Task: estimate the ML-HSE06 result for Li1 S1 Sb1 Se1 (No. 9).
Answer: predicted E_gap 1.44 eV

Q: What does ML-HSE06 give for AuP2O6 (P42/mnm)?
A: The predicted E_gap is 1.93 eV.

Task: estimate the ML-HSE06 result for Ga1 Ge1 H1 Ra1 (No. 156).
Answer: predicted E_gap 0.82 eV

Task: estimate the ML-HSE06 result for Nd(IO3)3 (neodymium iodate) (No. 14) (remark: 4f levels left out).
Answer: predicted E_gap 4.99 eV

Task: estimate the ML-HSE06 result for MnRhTe4 (P2/m).
Answer: predicted E_gap 0.00 eV

Q: What does ML-HSE06 give for Cu1 Pd1 Pt1 Sn1 (No. 65)?
A: The predicted E_gap is 0.00 eV.

Q: What does ML-DD-r2SCANH with spin-orbit coupling give for Be2 Ga1 In1 Se8 Y2 (No. 1)?
A: The predicted E_gap is 2.45 eV.

Task: estimate the ML-DD-r2SCANH with spin-orbit coupling result for Ba2ScAlO5 (P-1).
Answer: predicted E_gap 6.39 eV

Task: estimate the ML-HSE06 result for I3 Nb2 O14 Y1 (No. 14).
Answer: predicted E_gap 4.28 eV

Task: estimate the ML-HSE06 result for Bi1 K1 Se4 U2 (No. 63).
Answer: predicted E_gap 0.00 eV

Task: estimate the ML-HSE06 result for RbNaPbF6 (P312).
Answer: predicted E_gap 5.84 eV

Task: estimate the ML-HSE06 result for Al4 In3 Li3 P1 Pt4 (No. 63).
Answer: predicted E_gap 0.00 eV